Surrogate-model predictions

- P-3m1 Ba3MgNb2O9(11-20) on P21/c Ca3WO6(10-1): estimated r2SCAN+rVV10 work of separation 1.69 J/m²
- Fm-3m PaAs(100) on Pm-3m LiTl(111): estimated r2SCAN+rVV10 work of separation 1.24 J/m²
- fcc Co(111) grown on orthorhombic P(010): estimated r2SCAN+rVV10 (remark: this method failed a lab check: work of separation) work of separation 2.66 J/m²
- cubic TiC(100) grown on tetragonal FePt(100): estimated r2SCAN+rVV10 work of separation 2.84 J/m²
- D03 LaMg3(100) grown on α-Pt2Si(100): estimated r2SCAN+rVV10 work of separation 3 J/m²
- P63/mmc Nb2GaC(10-10) on I41/amd YVO4(100): estimated r2SCAN+rVV10 (remark: this method failed a lab check: work of separation) work of separation 0.79 J/m²
- orthorhombic FeB(210) grown on orthorhombic Ir2Si(100): estimated r2SCAN+rVV10 work of separation 4.24 J/m²
- B2 TbMg(100) grown on tetragonal Sn(101): estimated r2SCAN+rVV10 work of separation 2.45 J/m²
- tetragonal BaNb4O6(001) grown on cubic RbGeI3(100): estimated r2SCAN+rVV10 (remark: this method failed a lab check: work of separation) work of separation 0.52 J/m²
- L12 ThRh3(110) grown on face-centered cubic Ag(111): estimated r2SCAN+rVV10 work of separation 2.74 J/m²
- P6/mmm MgB2(10-11) on P212121 BaGeO3(001): estimated r2SCAN+rVV10 (remark: this method failed a lab check: work of separation) work of separation 0.98 J/m²
- rhombohedral NaNO3(0001) grown on β-TeO3(0001): estimated r2SCAN+rVV10 work of separation 0.61 J/m²
- cubic CoSi(110) grown on CsCl-type HoHg(110): estimated r2SCAN+rVV10 work of separation 2.71 J/m²
- face-centered cubic Ni(111) grown on rhombohedral Sr2NBr(0001): estimated r2SCAN+rVV10 (remark: this method failed a lab check: work of separation) work of separation 0.54 J/m²
- P6322 Ni3N(0001) on I4/mmm Gd2BiO2(101): estimated r2SCAN+rVV10 work of separation 1.94 J/m²
- CdSb-type ZnAs(010) grown on rhombohedral KLaO2(10-14): estimated r2SCAN+rVV10 work of separation 0.83 J/m²
- P21212 Pd7Se4(010) on P63/mcm Nb5N6(10-10): estimated r2SCAN+rVV10 work of separation 2.85 J/m²
- CuAu(101) on Si-ended Ti3SiC2(0001) (312 MAX structure): estimated r2SCAN+rVV10 (remark: this method has passed no lab check, and failed one on pairs that react) work of separation 2.54 J/m²
- hexagonal Ti(10-10) grown on cubic NbN(100): estimated r2SCAN+rVV10 work of separation 3.75 J/m²
- hexagonal Ta4AlC3(0001) grown on orthorhombic Rh2O3(001): estimated r2SCAN+rVV10 (remark: this method failed a lab check: work of separation) work of separation 4.96 J/m²
- orthorhombic Nb2B3(010) grown on orthorhombic PtGe2(101): estimated r2SCAN+rVV10 work of separation 3.65 J/m²
- Zn(0001)–rock salt-type LiCl(110) interface: estimated r2SCAN+rVV10 (remark: this method failed a lab check: a work of adhesion's change between two substrates) work of separation 0.33 J/m²
- cubic LuMg(110) grown on cubic YB6(110): estimated r2SCAN+rVV10 work of separation 3.45 J/m²
- R-3m GaGeTe(0001) on R-3m RbNdO2(0001): estimated r2SCAN+rVV10 work of separation 0.26 J/m²
- orthorhombic PtGe2(010) grown on tetragonal SnO(001): estimated r2SCAN+rVV10 (remark: this method failed a lab check: work of separation) work of separation 0.67 J/m²
- I4/m Ti5Se4(100) on R-3 Mo3Te4(10-11): estimated r2SCAN+rVV10 work of separation 0.68 J/m²
- P-4m2 AlGaAs2(100) [zincblende (110)] on Fd-3m C(100): estimated r2SCAN+rVV10 work of separation 3.12 J/m²
- hexagonal Mo2GaC(0001) grown on cubic PbS(110): estimated r2SCAN+rVV10 (remark: this method failed a lab check: work of separation) work of separation 2.53 J/m²
- B20 PdGa(111) grown on cubic V3Sb(100): estimated r2SCAN+rVV10 work of separation 3.34 J/m²
- Fd-3m YRh2(110) on Fm-3m LiI(110): estimated r2SCAN+rVV10 (remark: this method failed a lab check: work of separation) work of separation 0.96 J/m²
- monoclinic Nb2Se(001) grown on tetragonal Zr3GeO8(001): estimated r2SCAN+rVV10 (remark: this method failed a lab check: work of separation) work of separation 1.11 J/m²
- ilmenite-type CaSnO3(01-12) grown on cubic GaAs(110): estimated r2SCAN+rVV10 work of separation 0.99 J/m²